Estimates for ideal, clean interfaces

{"compound": "Cmcm Pd₃Te₂(021)/Pm3̄m YZn(110)", "method": "ML-predicted r²SCAN+rVV10", "work of separation per unit area [J m⁻²]": 2.8}